Machine-learning estimates, not calculations

Hf1 O2 (No. 29), H–K complex (H(i)–K(Hf)); estimated HSE06; binding energy E_b for K(Hf)^{0} + H(i)^{+1} -> (K(Hf)-H(i))^{+1} (> 0 is attractive): 0.44 eV